Provenance: each value below was estimated by a machine-learned model emulating the named method, and none was calculated or measured. Some random noise has been added.

Checked the ML-predicted HSE06 E_bind for neutral defects (energy cost of separating the pair) for the (O_F–Ta_i) defect complex in fluorite CaF2 and got 6.8 eV.
Estimated pair binding energy for neutral pair from neutral constituents (energy cost of separating the pair) for the complex formed by a native zirconium interstitial and a native oxygen interstitial (Zr$_{\mathrm{i}}$–O$_{\mathrm{i}}$) in baddeleyite (ZrO$_2$) (ML-predicted HSE06): 5.49 eV.
The value we adopt for the ML-predicted HSE06 E_b (neutral defects, positive if bound) of the sodium-gold pair (Na_Hf–Au_Si) in hafnon (HfSiO4) is 1.18 eV.
If ML-predicted HSE06 is used for a nitrogen interstitial defect neighboring a hafnium interstitial defect in 4H-silicon carbide (No. 186), the resulting binding energy (positive if they attract) (between neutral defects) is about 3.5 eV.
For the complex formed by an interstitial Ta atom and Se incorporated on the P sublattice in InP, the binding energy Eb (energy released on pairing) for neutral defects expected from ML-predicted HSE06 is 0.1 eV.
The table lists the ML-predicted HSE06 binding energy (neutral pair from neutral constituents, energy cost of separating the pair) for a nearest-neighbor V(In)–Sr(In) pair in bixbyite In2O3 as -0.2 eV.
The value we adopt for the ML-predicted HSE06 E_bind for neutral pair from neutral constituents (positive if bound) of a Mo atom occupying a Ge lattice site adjacent to a Na interstitial in α-quartz GeO₂ is 3.6 eV.
In ML-predicted HSE06, the association energy for neutral defects (> 0 is attractive) associated with a vacancy of Si next to La on Si's site in 3C-SiC (F-43m) is 3.64 eV.
For Ni_i–Zr_i in disilicon dinitride oxide (Cmc21), the association energy (energy released on pairing) for neutral pair from neutral constituents expected from ML-predicted HSE06 is 1.8 eV.
Result for the complex formed by interstitial Au and a Li-for-In substitution (Au_i–Li_In) in zinc-blende indium phosphide (#216), ML-predicted HSE06 level, binding energy (neutral defects, energy cost of separating the pair): 1.85 eV.
Next is a vacancy on the W sublattice with substitutional Au on the W site as its nearest neighbour in monolayer tungsten disulfide, where ML-predicted HSE06 puts the binding energy (drop in energy from two distant neutral defects to one neutral pair) at 0.9 eV.
The predicted complex binding energy for neutral pair from neutral constituents (positive = bound) for a Si vacancy neighboring interstitial Fe in 4H-SiC, using ML-predicted HSE06, is 8.1 eV.
ML-predicted HSE06 pairing energy (neutral pair from neutral constituents, > 0 is attractive) for P on O's site next to interstitial C in HfSiO4 (I41/amd): about 3.6 eV.
If ML-predicted HSE06 is used for a molybdenum substitutional complexed with interstitial chlorine ($\mathrm{Mo_{C}}$–$\mathrm{Cl_{i}}$) in C (Fd$\bar{3}$m), the resulting E$_{bind}$ (neutral pair from neutral constituents, positive if bound) is 3.57 eV.
According to ML-predicted HSE06, the pair stabilization energy (energy saved by combining two neutral defects into a neutral complex) for the N adatom in the first coordination shell of Ga occupying one W site in monolayer tungsten diselenide equals about 1.0 eV.
In the ML-predicted HSE06 description of the $\mathrm{Pt_{Ga}}$-$\mathrm{B_{Ga}}$ complex in zincblende GaSb (#216), the binding energy (positive if they attract) (between neutral defects) is -0.2 eV.
At the ML-predicted HSE06 level, the E_bind (positive means attraction) for neutral defects for a vacancy of Al next to Ag on Al's site in α-Al2O3 (R-3c) is 1.0 eV.
The predicted E_b (neutral defects, positive = bound) for the complex formed by a Na-on-Si substitution and an O-on-C substitution in 3C-SiC, using ML-predicted HSE06, is 4.47 eV.
